- Ge1−xSnx (x = 0.03125)/Ge on a (110) Ge substrate: ML-HSE06 with spin–orbit coupling (remark: this method failed a lab check) hole barrier from the first layer into the second 0.08 eV
- largely disordered Ti3Sc/amorphous Al2O3, with 7 O/nm² at the interface: ML-r2SCAN (remark: a learned potential made the glass) unrelaxed work of separation 2.79 J/m²
- orthorhombic BaCa2GePd (Imma, orthorhombic): ML-r2SCAN shear modulus 18.8 GPa
- monoclinic Mo3SnCrK3F28 (P2/c, monoclinic): ML-r²SCAN+U hole mass 43 m_e
- hexagonal Zr(0001)/orthorhombic Rh2S3(100) interface: ML-r²SCAN+rVV10 with HSE06 band edges (remark: this method failed a lab check) electron barrier 0.42 eV
- rhombohedral barium zinc silicide (Ba3Zn2Si2) (R-3m, rhombohedral), Zn/Si site exchange, charge: 0: ML-r2SCAN energy to exchange two nearby atoms 0.33 eV
- Fm-3m Na2O(111) on Immm Li2PdO2(001): ML-r²SCAN+rVV10 with HSE06 band edges valence offset (film less substrate) -0.22 eV
- tetragonal Al3AgAs2O2 (P-4m2, tetragonal), silver hopping between interstitial positions, ion charge: 1, path: the easiest: ML-r²SCAN+rVV10 on a learned potential's paths migration barrier 0.11 eV
- Nb(110) bonded to Sc2O3(110) (bixbyite type): ML-r²SCAN+rVV10 with HSE06 band edges electron barrier 1.50 eV
- 88.3ZrO2–11.7Ta2O5 glass (mol%): ML-r²SCAN+rVV10 (remark: a learned potential made the glass) density 6.16 g/cm³
- Si1−xSnx (x = 0.03125)/Si1−xGex (x = 0.625) on a (001) Si0.3125Ge0.6875 substrate: ML-HSE06 with spin–orbit coupling (remark: this method failed a lab check) electron barrier from the first layer into the second 0.51 eV
- Ag(111) on S-ended Ti2SC(0001) (211 MAX structure): ML-r²SCAN+rVV10 (remark: this method failed a lab check) work of separation 1.49 J/m²
- Fm-3m ThO2(110) on P-42m AgIn5Se8(001): ML-r²SCAN+rVV10 with HSE06 band edges valence offset (film less substrate) -0.57 eV
- hexagonal AlCaBO4 (P63mc, hexagonal): ML-r2SCAN (remark: without LO-TO splitting) top optical phonon 1153 cm⁻¹
- In3Mn2N4 (Pnna): ML-r2SCAN predicted band gap 0.00 eV
- Sr2PtGeO6 (P21/c), neutral O vacancy, O-rich: ML-r2SCAN defect formation energy 2.57 eV